Machine-learning estimates, not calculations

cubic HoAs(100) on top of monoclinic MoO2(10-1); ML-estimated r2SCAN+rVV10; work of separation: 1.3 J/m²
orthorhombic SrSn(111) on top of tetragonal PtS(110); ML-estimated r2SCAN+rVV10 (remark: this method failed a lab check: work of separation); work of separation: 2.2 J/m²
trigonal Co2AlSi2(0001) on top of monoclinic PrNbO4(22-1); ML-estimated r2SCAN+rVV10 (remark: this method failed a lab check: work of separation); work of separation: 1.4 J/m²
cubic Nb(100) on top of orthorhombic NiGe(101); ML-estimated r2SCAN+rVV10; work of separation: 4.2 J/m²
tetragonal CaHCl(001) on top of rhombohedral Sr3P2O8(0001); ML-estimated r2SCAN+rVV10; work of separation: 0.2 J/m²
Fddd TiSi2(001) on Fm-3m Rb2Se(111); ML-estimated r2SCAN+rVV10 (remark: this method failed a lab check: work of separation); work of separation: 0.4 J/m²
Fm-3m HfN(100) on P42/mnm GeO2(100); ML-estimated r2SCAN+rVV10 (remark: this method failed a lab check: work of separation); work of separation: 3.1 J/m²
Fm-3m PtSn2(111) on I4/mmm La2BiO2(103); ML-estimated r2SCAN+rVV10; work of separation: 0.9 J/m²